# Properties predicted by machine learning for possibly hypothetical materials (not calculations)

At the ML-r²SCAN+U level, Cs2UF5Cl in Cm, monoclinic shows a predicted SOC-corrected band gap of 1.93 eV.